Provenance: each value below was estimated by a machine-learned model emulating the named method, and none was calculated or measured. Some random noise has been added.

Surrogate HSE06 | a vacancy whose nearest neighbours include two Ga and one Zn in silicon | total association energy (energy released when the vacancy and all dopants come together, all species neutral) | 5.0 eV
Entry for the Pt-on-Cd substitution next to a single Sb atom replacing Te in zinc-blende CdTe (remark: all defects neutral): surrogate HSE06 pair binding energy = 1.65 eV.
As for the Zn_Si substitutional defect in the interfacial region of VN/Si(111) (remark: an idealized interface), the energy of segregation (dopant at the optimal interface site minus dopant in the semiconductor) with surrogate r2SCAN comes out at -1.1 eV.
Going by surrogate HSE06, the binding energy (neutral pair relative to its separate neutral parts, positive if bound) for one Zn atom in place of a host B atom and a single Ag atom replacing B in adjacent positions in the cubic BN lattice should be 0.34 eV.
Density functional theory with surrogate r2SCAN puts the relaxed work of separation (cost per unit area of detaching the film, with the impurity on the more favourable face) for Ir(001) on corundum-type Al2O3(0001) with 8.5 B atoms per square nanometre between them (remark: not checked against measurements) at 1.51 J/m2.
Within the surrogate r2SCAN+rVV10 approximation, the work of separation (relaxed, with the impurity staying on whichever surface gives the lower energy) for a layer of CuPd(110) on a substrate of tugarinovite-type WO2(100) with Cl at a coverage of 0.17 ML sandwiched between them (remark: this method has passed no lab check, and failed one on pairs that react) takes the value 0.79 J/m².
Surrogate HSE06 interstitial binding energy (relative to the existing neutral cluster and a distant neutral interstitial, positive if bound) for Si (Fd-3m) containing the N interstitial attached to a complex of one vacancy and one Sb on adjoining lattice sites: 3.9 eV.
With surrogate HSE06, the pair binding strength (energy by which the neutral pair lies below its separate neutral constituents) for a complex of Cr occupying one La site and one Co atom in an interstitial position at nearest-neighbour separation in hexagonal La2O3 is about 2.46 eV.
According to surrogate HSE06, the pair dissociation energy (energy needed to split the neutral pair into isolated neutral defects) for the Zr_i defect immediately neighbouring one Pt atom in an interstitial position in ZrSiO4 equals 2.17 eV.
[surrogate r2SCAN] The separation energy per unit area (after relaxation, impurity kept on the side that minimizes the energy) for the Cu(111)/Si-ended La2SiO5(010) (X1 oxyorthosilicate structure) interface after the addition of 7.3 H atoms per square nanometre (remark: not checked against measurements) is 0.27 J/m2.
Property: pair binding energy (neutral charge states, negative if unbound); system: the first-neighbour pair formed by substitutional La and substitutional Te in silicon; surrogate HSE06 value: 2.5 eV.
For one Be atom in place of a host Mo atom in the first coordination shell of Mn at an interstitial site in MoS2 (P63/mmc), surrogate HSE06 gives the complex binding energy (sum of the two neutral formation energies minus that of the neutral pair) as 3.4 eV.
In the surrogate HSE06 description of a defect pair in monolayer MoSe2 with a single B adatom next to one Ni atom in place of a host Mo atom (remark: all defects neutral), the defect-defect binding energy is 2.9 eV.
If surrogate HSE06 is used for a single H atom replacing O adjacent to substitutional Pd on the La site in La2O3 (P-3m1), the resulting binding energy (neutral pair relative to its separate neutral parts, positive if bound) is 1.0 eV.
